Calculated results with some random noise added

approximate r2SCAN gives interstitial Sn diffusion in SiC [P63mc] (4H, charge +2) a hopping barrier for long-range diffusion (within the (0 0 1) plane) of 3.23 eV.

approximate HSE06 gives F on the O sublattice immediately neighbouring the Ti-on-Mg substitution in MgO [Fm-3m] an equilibrium binding energy at the conduction band's bottom of 0.16 eV.

approximate HSE06 predicts that the As-on-Si substitution with H at an interstitial site as its nearest neighbour in low quartz (SiO2) (remark: As_Si–H_i(+2) is lower with its parts further apart) has a binding energy with the Fermi level at the valence band's top of -1.39 eV.

approximate HSE06 predicts that the Al_Hf-Y_Hf pair in polar orthorhombic HfO2 has a complex binding energy with E_F at mid-gap of -0.08 eV.

approximate HSE06 gives a vacant nitrogen site in Si2N2O [Cmc21] (remark: v_N can rearrange into a lower defect) a -1/-2 level relative to the VBM of 5.74 eV.

approximate HSE06 gives a complex of F substituting for S and W replacing a Mo atom in bulk 2H-MoS2 a pair binding energy at total charge -1 of -0.3 eV.

approximate HSE06 gives the Hf_Si-P_Si pair in beta-Si3N4 (remark: some electrons of Hf_Si–P_Si(-5) may be the host's own; Hf_Si–P_Si(-5) may not be converged) a position of the -3/-5 level above the VBM of 5.22 eV.

approximate HSE06 predicts that N on the As site next to a V_Ga vacancy in zinc-blende GaAs [F-43m] (remark: v_Ga can rearrange into a lower defect) has a binding energy evaluated at mid-gap of 0.49 eV.

approximate r2SCAN predicts that N atom at an interstitial site in NiSi2 [Fm-3m] (fluorite-type) (remark: The final single points moved r2SCAN's barrier by +0.14 eV, so it depends on the k-points, or on which electronic state a run finds) has a migration barrier (in all three dimensions) of 0.12 eV.

approximate HSE06 predicts that a nearest-neighbor pair of a H atom at an interstitial site and O at a P site in cubic GaP has a fixed-charge binding energy for O_P(+1) + H_i(-1) → O_P–H_i(0) of 2.15 eV.

approximate HSE06 gives the F_O-O_i pair in β-Ga2O3 (remark: the host may rearrange around F_O–O_i(+1)) a fixed-charge binding energy for F_O(+1) + O_i(0) → F_O–O_i(+1) of -0.1 eV.

approximate HSE06 gives a complex of Ca in place of one Al atom and interstitial H in wurtzite AlN a binding energy for all-neutral constituents of 4.76 eV.